# Learned estimates of DFT results (not first-principles results)

1L-Sb$_2$Te$_3$/Zn(10$\bar{1}$0) / ML-r2SCAN+rVV10 / work of adhesion W$_{adh}$ for rigid separation: 0.45 J m⁻²
CdSn3As2 in P3m1 / ML-r2SCAN+rVV10 / formation energy per atom: -0.04 eV/atom
(110)-oriented tetragonal YMg$_5$As surface in P4/mmm / ML-RPBE / adsorption energy of atomic hydrogen at the GGA-RPBE level: -0.47 eV
orthorhombic ZnCd$_2$Hg$_2$Se$_3$S$_2$ in Cmc2$_1$ / ML-r²SCAN / average lattice thermal conductivity κ$_L$ at 300 K without isotope scattering (Boltzmann transport equation, r2SCAN): 0.76 W m-1 K-1
orthorhombic ordered YGa$_{0.5}$Al$_{2.5}$ in Cmcm / ML-r²SCAN / estimated bandgap energy: 0.00 eV
monoclinic NpSc$_5$TlSbTe$_6$ in P2$_1$/m / ML-r2SCAN+rVV10 / shear modulus: 28.3 GPa
a-Sc$_{0.8}$Ga$_{0.2}$O$_{1.5}$/4H-SiC insulator-semiconductor interface / ML-r2SCAN with hybrid band edges (remark: a learned potential made the glass; this method failed a lab check) / band offset CBM(Sc$_{0.8}$Ga$_{0.2}$O$_{1.5}$) − CBM(4H-SiC): 0.49 eV
K0.5Na0.5SbO3/Sr0.5Pb0.5Zr0.25Hf0.75O3 on SrSnO3(001) / an ML model of a dielectric-dependent hybrid+SOC (remark: this method failed a lab check) / band offset CBM(Sr$_{0.5}$Pb$_{0.5}$Zr$_{0.25}$Hf$_{0.75}$O$_3$) − CBM(K$_{0.5}$Na$_{0.5}$SbO$_3$): 3.38 eV